Estimates, from a fitted model

For each compound: ML-estimated hardness [GPa]; ML-estimated formation enthalpy per atom [eV/atom]; ML-estimated melting point [K]; ML-estimated volume per atom [Å³]; ML-estimated bulk modulus K [GPa]
Co₃Se₂: 3.27 -0.25 1200 15.0 93
Fe₂O₅Ru: 10.2 -1.5 1600 10.4 212
Si₇P₆O₅: 9.9 -1.4 1500 17.2 47.4
Ba₂Ce₂Ag₆C₃O₁₅: 3.05 -1.8 1200 14.4 70
TiNb2Sn: 5.9 -0.31 1900 18.3 148
Fe₀.₉₇Bi₁.₇₉Ru₀.₂As₀.₀₂O₄: 3.10 -1.3 1200 14.7 65
P-6m2 VCdSe2: 2.03 -0.73 1400 21 63
Nb₂GaB₂Rh: 12.2 -0.66 2000 12.3 236
Cd₀.₇₅Hg₂.₂₅S₂Cl₂: 0.57 -0.64 770 25 29.2
Zr₀.₆₆Y₀.₃₄O₁.₉₂₆: 10.5 -3.8 2600 12.4 161
Sc₅Ge₃: 7.2 -1.0 2300 20 91
CeCu₂Si₁.₁₈Ge₀.₈₂: 5.8 -0.58 1600 17.0 107
Sb₆H₃SO₂: 1.79 -0.37 620 21 24.8
Zr₀.₁Ta₀.₉N₀.₉₂₇ (P6̄m2, #187): 24.1 -1.3 2900 11.0 340
MoI4O: 1.33 -0.63 570 33 15.6